These calculated values have been blurred a little, so none is exact

Compound  Symmetry  Case  Theory  Remark  Result
wurtzite GaN  P63mc  Mg on Ga's site next to P on N's site  approximate HSE06  Mg_Ga–P_N(+5) may not be converged; Mg_Ga–P_N can rearrange into a lower defect  E_bind (isolated defects minus complex) for (Mg_{Ga}–P_{N})^••••• from Mg_{Ga}^× + P_{N}^• + 4 h⁺ 3.3 eV
c-boron nitride  -  N vacancy neighboring a Mg substitutional on B (V_{N}–Mg_{B})  approximate HSE06  v_N can rearrange into a lower defect  E_bind (isolated defects minus complex) for (Mg_{B}–V_{N})^•• from Mg_{B}^× + V_{N}^•• 4.25 eV
wurtzite zinc(II) oxide  P6_3mc  Sn substitutional on Zn neighboring an In substitutional on Zn (Sn_{Zn}–In_{Zn})  approximate HSE06  -  E_bind (isolated defects minus complex) for Fermi level at the valence band maximum -0.8 eV
monoclinic hafnium dioxide  P2_1/c  Sn substitutional on Hf neighboring a Mg substitutional on Hf (Sn_{Hf}–Mg_{Hf})  approximate HSE06  the host may rearrange around Mg_Hf–Sn_Hf(+1); a lower state of Mg_Hf–Sn_Hf(+1) may be missing; the host may rearrange around Mg_Hf(+1)  E_bind (isolated defects minus complex) for (Mg_{Hf}–Sn_{Hf})^• from Mg_{Hf}^• + Sn_{Hf}^× 0.13 eV